Estimates, from a fitted model

For each compound: ML-estimated cell parameter c [Å]; ML-estimated melting point [kelvin]
Ba₅Y₈Co₄O₂₁ (I4/m), 6.97 2099
EuGaN₂ (R3̄c), 8.60 1900
Eu₀.₈₇Ba₀.₁₃Cd₂As₂ (P3̄m1), 9.08 1333
LiIn0.04Fe0.96O2 (R-3m), 14.37 1546
Y₂Pb₂S₂O₅ (I4/mmm), 15.98 1473
Sr₀.₆₆Ba₀.₃₄Bi₅ (P6/mmm), 7.63 765
YV₂GdSe₈ (I4₁/amd), 9.18 1368
Ba₃FeTa₂S₉ (P3̄m1), 9.26 1550